Surrogate-model predictions

Compound  Method  Remark  Work of separation [J/m²]
P-3m1 Sc2C(10-10) on I-42d CuInSe2(101)  estimated r2SCAN+rVV10  this method failed a lab check: work of separation  2.24
Mo$_2$N (001) [I4$_1$/amd] on a ScS (100) [Fm$\bar{3}$m] substrate  estimated r2SCAN+rVV10  -  1.53
Pm-3m YAg(100) on Fd-3m SrPd2(110)  estimated r2SCAN+rVV10  -  3.01
Mg (10$\bar{1}$0) [P6$_3$/mmc] on a La$_4$Ti$_3$O$_{12}$ (01$\bar{1}$2) [R$\bar{3}$] substrate  estimated r2SCAN+rVV10  this method failed a lab check: work of separation  1.1
Y (0001)–N-terminated MoN (11$\bar{2}$0) interface  estimated r2SCAN+rVV10  this method has passed no lab check, and failed one on pairs that react  3.65
CsAu (110) [Pm$\bar{3}$m] on a MgV$_2$O$_6$ (001) [C2/m] substrate  estimated r2SCAN+rVV10  -  0.36
Ca(111) on Nb2O5(100) (B-type pentoxide structure)  estimated r2SCAN+rVV10  this method failed a lab check: a work of adhesion's change between two substrates  2.28
HgCdO$_2$ (100) [C2/m] on a SrTe (100) [Fm$\bar{3}$m] substrate  estimated r2SCAN+rVV10  -  0.97